fwiw the ML-estimated refractive index of CdIn4Se7 is 2.68
fwiw the ML-estimated refractive index of Li6Sn2O7 is 1.82
fwiw the ML-estimated refractive index of Tl2Fe3MoCl15 is 1.98